# Output of a DFT surrogate for real and hypothetical materials (not first-principles results)

ML-DFT (r2SCAN) predicts that a dilute V solute in Al (space group Fm-3m) has an E_sol relative to the pure solute element of -0.7 eV.
ML-DFT (r2SCAN) gives a-Zr0.67Y0.19Si0.14O1.91 (remark: a learned potential made the glass) a low-frequency dielectric constant of 20.
ML-r2SCAN+rVV10 gives Y₃Pt₄Ni₇ (112) (space group C2/m, monoclinic) a specific surface energy of 2.0 J m⁻².
ML-DFT (r2SCAN) predicts that a PtTe₂ contact on AlGaAs₂(001) has an interfacial energy σ of 0.6 J m⁻².